# Surrogate-model predictions for real and hypothetical materials (not first-principles results)

ML-r2SCAN+rVV10 predicts that the diamond-structured carbon(110)–titanium aluminide (101) interface (remark: this method failed a lab check) has a wetting angle θ of 0 deg.

ML-r2SCAN+rVV10 predicts that the tantalum(V) nitride (110)–gold(001) interface (remark: this method failed a lab check) has a wetting angle θ of 99 deg.

ML-r2SCAN+rVV10 predicts that the Ti-terminated lead titanate (100)–indium(101) interface (remark: this method failed a lab check) has a wetting angle θ of 67 deg.

ML-r2SCAN+rVV10 gives the niobium carbide (001)–iridium(111) interface (remark: this method failed a lab check) a wetting angle θ of 78 deg.

ML-r2SCAN+rVV10 predicts that the Al$_2$SiO$_5$(101)–scandium trialuminide (111) interface (remark: this method failed a lab check) has a wetting angle θ of 113 deg.

ML-r2SCAN+rVV10 predicts that the Zr-terminated calcium zirconate (010)–antimony(0001) interface (remark: this method failed a lab check) has a wetting angle θ of 64 deg.

ML-r2SCAN+rVV10 gives the diniobium carbide (0001)–tin(100) interface (remark: this method failed a lab check) a wetting angle θ of 0 deg.

ML-r2SCAN+rVV10 predicts that the cuprous oxide (111)–CuZn(110) interface (remark: this method failed a lab check) has a wetting angle θ of 80 deg.

ML-r2SCAN+rVV10 predicts that the lithium tantalate (11$\bar{2}$0)–aluminum(111) interface (remark: this method failed a lab check) has a wetting angle θ of 81 deg.

ML-r2SCAN+rVV10 predicts that Mo(110) on TaN-ended TaN(0001) (ε-TaN structure) (remark: this method failed a lab check) has a wetting angle θ of 81 deg.

ML-r2SCAN+rVV10 predicts that the Si-terminated ruthenium monosilicide (111)–cadmium(0001) interface (remark: this method failed a lab check) has a wetting angle θ of 0 deg.

ML-r2SCAN+rVV10 predicts that the polar orthorhombic hafnia-structured zirconia(210)–aluminum(111) interface (remark: this method failed a lab check) has a wetting angle θ of 81 deg.

ML-r2SCAN+rVV10 predicts that Os(0001) on Sb2O3(100) (valentinite structure) (remark: this method failed a lab check) has a wetting angle θ of 140 deg.

ML-r2SCAN+rVV10 gives the zinc blende-structured silicon carbide (110)–tantalum(110) interface (remark: this method failed a lab check) a wetting angle θ of 61 deg.

ML-r2SCAN+rVV10 gives the barium tungstate (101)–palladium(111) interface (remark: this method failed a lab check) a wetting angle θ of 130 deg.

ML-r2SCAN+rVV10 predicts that Os(0001) on Sr-ended SrVO3(001) (cubic perovskite structure) (remark: this method failed a lab check) has a wetting angle θ of 127 deg.